Machine-learning estimates, not calculations

{"formula": "Si2N2O(110)–Be(0001) interface", "xc": "estimated r2SCAN+rVV10", "remark": "this method failed its lab check", "ideal work of separation [J m-2]": 1.62}
{"formula": "hexagonal Hf(10-11) grown on cubic ThN(111)", "xc": "estimated r2SCAN+rVV10", "ideal work of separation [J m-2]": 3.41}
{"formula": "rhombohedral RbHoO2(10-14) grown on tetragonal TeO2(110)", "xc": "estimated r2SCAN+rVV10", "ideal work of separation [J m-2]": 1.18}
{"formula": "hexagonal TiB2(10-11) grown on hexagonal NbB2(10-11)", "xc": "estimated r2SCAN+rVV10", "ideal work of separation [J m-2]": 5.67}
{"formula": "P63cm GdInO3(10-10) on Pna21 ZnCl2(010)", "xc": "estimated r2SCAN+rVV10", "ideal work of separation [J m-2]": 1.29}
{"formula": "antifluorite Be2C(111) grown on orthorhombic SrCaSn(100)", "xc": "estimated r2SCAN+rVV10", "ideal work of separation [J m-2]": 0.65}
{"formula": "cubic NaBr(100) grown on cubic BaS(100)", "xc": "estimated r2SCAN+rVV10", "ideal work of separation [J m-2]": 0.29}
{"formula": "cubic LaPb3(110) grown on cubic TmAu(110)", "xc": "estimated r2SCAN+rVV10", "ideal work of separation [J m-2]": 1.86}
{"formula": "hexagonal MoC(11-20) grown on cubic C(100)", "xc": "estimated r2SCAN+rVV10", "remark": "this method failed a lab check: work of separation", "ideal work of separation [J m-2]": 4.86}
{"formula": "cubic LuPd(100) grown on cubic LaSe(100)", "xc": "estimated r2SCAN+rVV10", "ideal work of separation [J m-2]": 1.53}
{"formula": "orthorhombic PbCl2(100) grown on tetragonal K2MgH4(001)", "xc": "estimated r2SCAN+rVV10", "ideal work of separation [J m-2]": 0.22}
{"formula": "orthorhombic RuSb2(010) grown on trigonal SrMg2N2(0001)", "xc": "estimated r2SCAN+rVV10", "ideal work of separation [J m-2]": 0.73}